According to ML-DFT (r2SCAN), Zn₃Pt₄AgTm₂ (P4̄m2) has a solar absorptance αs (opaque) of 36.2 %.

According to ML-DFT (r2SCAN), Ga₆ZrSc₂ (P6/mmm) has a solar absorptance αs (opaque) of 44.2 %.

According to ML-r²SCAN+rVV10, In₂Pd₂La (P4/nmm) has a solar absorptance αs (opaque) of 36.1 %.

At the ML-DFT (r2SCAN) level, V₅HfC₅ (C2/m) shows a solar absorptance αs (opaque) of 45.1 %.

According to ML-DFT (r2SCAN), RhNiCu₇Zn₂₄Mg₇ (P3̄) has a solar absorptance αs (opaque) of 23.3 %.

According to ML-DFT (r2SCAN), Ni₃PC (Pm3̄m) has a solar absorptance αs (opaque) of 39.2 %.

At the ML-DFT (r2SCAN) level, Co₆Hf₂B (P4/mmm) shows a solar absorptance αs (opaque) of 43.4 %.

At the ML-DFT (r2SCAN) level, Ga₄Mg₆La (P6̄m2) shows a solar absorptance αs (opaque) of 32.6 %.